Surrogate-model predictions

Crystal; Space group; Case; Theory; Migration barrier [eV]
ZnSe; -; interstitial P (P_i) diffusion, neutral charge state; surrogate DFT-HSE06; 0.81
LiTaO3; No. 161; interstitial Al (Al_i) diffusion, rhombohedral, 1+ charge state; ML-predicted DFT-r2SCAN; 1.47
Si; -; interstitial Zr (Zr_i) diffusion, neutral charge state; ML-estimated DFT-HSE06; 2.21
SiC; P63mc; Cu migration by the interstitial mechanism, 4H, charge +2; ML-DFT-r2SCAN; 1.7
TiO2; P42/mnm; H migration by the interstitial mechanism, rutile, charge -1; estimated DFT-r2SCAN; 0.69
BN; No. 194; interstitial Cr (Cr_i) diffusion, hexagonal, 2+ charge state; ML-estimated DFT-HSE06; 0.47
Y2O3; No. 206; interstitial B (B_i) diffusion, bixbyite, 3+ charge state; ML-DFT-r2SCAN; 2
ZrO2; P21/c; Be migration by the vacancy mechanism, monoclinic, on Zr's site, paired with a vacancy of Zr, charge -6; estimated DFT-r2SCAN; 1.88
HfO2; No. 14; interstitial Fe (Fe_i) diffusion, monoclinic, neutral charge state; ML-predicted DFT-r2SCAN; 2.33
Y3Al5O12; No. 230; interstitial Sb (Sb_i) diffusion, garnet, 1- charge state; estimated DFT-r2SCAN; 0.63
CdTe; -; interstitial Ca (Ca_i) diffusion, 2+ charge state; ML-DFT-r2SCAN; 0.91
SrTiO3; No. 140; interstitial Mo (Mo_i) diffusion, tetragonal, 2+ charge state; surrogate DFT-HSE06; 1.74